Estimates for ideal, clean interfaces

- film of bismuth(01$\bar{1}$2) (R$\bar{3}$m) on barium hexafluorosilicate (11$\bar{2}$0) (R$\bar{3}$m): ML-r2SCAN+rVV10 (remark: this method failed a lab check: work of separation) work of separation per unit area 0.2 J m⁻²
- film of YbIn(110) (Pm$\bar{3}$m) on magnesium hydride (101) (P4$_2$/mnm): ML-r2SCAN+rVV10 (remark: this method failed a lab check: work of separation) work of separation per unit area 1 J m⁻²
- film of molybdenum disulfide (0001) (P6$_3$/mmc) on InGaO$_3$(0001) (P6$_3$/mmc): ML-r2SCAN+rVV10 work of separation per unit area 0.3 J m⁻²
- P-6m2 NbN(10-12) on Fm-3m KH(110): ML-r2SCAN+rVV10 (remark: this method failed a lab check: work of separation) work of separation per unit area 1.8 J m⁻²
- film of chrome carbide (001) (Pnma) on cesium auride (110) (Pm$\bar{3}$m): ML-r2SCAN+rVV10 (remark: this method failed a lab check: work of separation) work of separation per unit area 1.3 J m⁻²
- film of strontium metaantimonate (10$\bar{1}$2) (P$\bar{3}$1m) on zirconia(100) (P4$_2$/nmc): ML-r2SCAN+rVV10 work of separation per unit area 2.1 J m⁻²
- Pm-3m VRh3(110) on Fm-3m Li2Se(111): ML-r2SCAN+rVV10 (remark: this method failed a lab check: work of separation) work of separation per unit area 1.6 J m⁻²
- cadmium(0001) on Zr-terminated calcium zirconate (010): ML-r2SCAN+rVV10 (remark: this method failed a lab check: a work of adhesion's change between two substrates) interface separation energy 0.7 J m⁻²
- Fd-3m LiZn(111) on I4/mcm KInTe2(100): ML-r2SCAN+rVV10 (remark: this method failed a lab check: work of separation) work of separation per unit area 0.7 J m⁻²
- film of tantalum triselenide (001) (P2$_1$/m) on rubidium hexachlorotellurate (110) (Fm$\bar{3}$m): ML-r2SCAN+rVV10 (remark: this method failed a lab check: work of separation) work of separation per unit area 0.2 J m⁻²
- Pm-3m Ti3InN(110) on Fm-3m Mg2Sn(110): ML-r2SCAN+rVV10 (remark: this method failed a lab check: work of separation) work of separation per unit area 2.3 J m⁻²
- film of gallium antimonide (110) (F$\bar{4}$3m) on hafnium oxide (001) (P4$_2$/nmc): ML-r2SCAN+rVV10 work of separation per unit area 0.3 J m⁻²
- Ir(111) on C(110) (diamond structure): ML-r2SCAN+rVV10 (remark: this method failed its lab check) interface separation energy 4.7 J m⁻²
- scandium(0001) on Y-terminated yttrium diboride (11$\bar{2}$1): ML-r2SCAN+rVV10 (remark: this method has passed no lab check, and failed one on pairs that react) interface separation energy 2.1 J m⁻²
- film of TiTc(111) (Pm$\bar{3}$m) on LaNi$_2$(100) (Fd$\bar{3}$m): ML-r2SCAN+rVV10 work of separation per unit area 3.6 J m⁻²
- Pmmn Cu3Sn(001) on I-42d MgGeAs2(110): ML-r2SCAN+rVV10 (remark: this method failed a lab check: work of separation) work of separation per unit area 1.2 J m⁻²